Estimated by a model fitted to DFT

Within surrogate HSE06, one Ta atom in place of a host Hf atom directly beside Li at a site normally held by Hf in monoclinic HfO2 (P21/c) (remark: shallow levels aren't counted) is found to have a (-2/-3) level measured from the valence band maximum of 5.27 eV.